Estimates for ideal, clean interfaces

* fcc Al (111)/tetragonal FePt (100) stack: surrogate r²SCAN+rVV10 work of separation (WoS) 4.6 J m-2
* hexagonal Hf3Al3C5 (0001)/cubic RbGeI3 (110) stack: surrogate r²SCAN+rVV10 (remark: this method failed a lab check: work of separation) work of separation (WoS) 1.3 J m-2
* β-In2S3 (001)/tetragonal AgTcO4 (001) stack: surrogate r²SCAN+rVV10 work of separation (WoS) 0.6 J m-2
* fcc Cu (111)/cubic BeSe (100) stack: surrogate r²SCAN+rVV10 (remark: this method failed a lab check: work of separation) work of separation (WoS) 1.3 J m-2
* Cu3Au (111) deposited on Si-terminated W5Si3-structured W5Si3 (110): surrogate r²SCAN+rVV10 (remark: this method has passed no lab check, and failed one on pairs that react) interfacial cleavage energy 2.7 J m-2
* Fm-3m PaAs(100) on I4/m Ba2CaWO6(110): surrogate r²SCAN+rVV10 (remark: this method failed a lab check: work of separation) work of separation (WoS) 2.2 J m-2
* R-3m RbTmS2(0001) on R-3m Al4C3(0001): surrogate r²SCAN+rVV10 work of separation (WoS) 0.2 J m-2
* P6/mmm MgB2(10-10) on Im-3m Na(110): surrogate r²SCAN+rVV10 work of separation (WoS) 1.5 J m-2
* hexagonal MoC (10-10)/tetragonal Ti2N (110) stack: surrogate r²SCAN+rVV10 work of separation (WoS) 5.2 J m-2
* Pna21 BiInO3(110) on P21/c NdSe2(100): surrogate r²SCAN+rVV10 work of separation (WoS) 0.8 J m-2
* tetragonal MoO2 (100)/trigonal MgI2 (0001) stack: surrogate r²SCAN+rVV10 (remark: this method failed a lab check: work of separation) work of separation (WoS) 0.2 J m-2
* ZrSi2-type HfGe2 (010)/cubic GaP (110) stack: surrogate r²SCAN+rVV10 (remark: this method failed a lab check: work of separation) work of separation (WoS) 1.9 J m-2
* defect chalcopyrite ZnIn2Se4 (100)/tetragonal AgLaOS (001) stack: surrogate r²SCAN+rVV10 work of separation (WoS) 0.6 J m-2
* P-3m1 Ta2C(0001) on F-43m GaAs(111)A: surrogate r²SCAN+rVV10 (remark: this method failed a lab check: work of separation) work of separation (WoS) 2.8 J m-2
* rhombohedral HgIn (10-14)/hexagonal Si3N4 (10-10) stack: surrogate r²SCAN+rVV10 (remark: this method failed a lab check: work of separation) work of separation (WoS) 1.7 J m-2
* orthorhombic ZrGe2 (010)/α-SrUO4 (01-12) stack: surrogate r²SCAN+rVV10 (remark: this method failed a lab check: work of separation) work of separation (WoS) 2.2 J m-2
* α-ThSiO4 (100)/rhombohedral BaSnF6 (11-20) stack: surrogate r²SCAN+rVV10 work of separation (WoS) 0.7 J m-2
* tetragonal CrO2 (100)/cubic ErSb (100) stack: surrogate r²SCAN+rVV10 work of separation (WoS) 2.2 J m-2
* orthorhombic NiSi (011)/trigonal MgBr2 (0001) stack: surrogate r²SCAN+rVV10 (remark: this method failed a lab check: work of separation) work of separation (WoS) 0.3 J m-2
* Im-3m K(111) on Pm-3m LaSn3(111): surrogate r²SCAN+rVV10 work of separation (WoS) 0.7 J m-2
* P42/mnm RuO2(101) on F-43m NbFeSb(110): surrogate r²SCAN+rVV10 (remark: this method failed a lab check: work of separation) work of separation (WoS) 3 J m-2
* cubic Mo3Si (100)/cubic PbSe (100) stack: surrogate r²SCAN+rVV10 (remark: this method failed a lab check: work of separation) work of separation (WoS) 2 J m-2
* orthorhombic CuTe (001)/α-MoGe2 (001) stack: surrogate r²SCAN+rVV10 work of separation (WoS) 1.1 J m-2
* hexagonal Re (10-10)/α2-Ti3Al (10-10) stack: surrogate r²SCAN+rVV10 work of separation (WoS) 6 J m-2